Machine-learning estimates for known or invented materials (not simulated directly):

ordered GaSb0.75As0.25 [P-43m, no. 215], As–Sb exchange defect, charge: 0; ML-r2SCAN+rVV10; energy to exchange two nearby atoms: -0.15 eV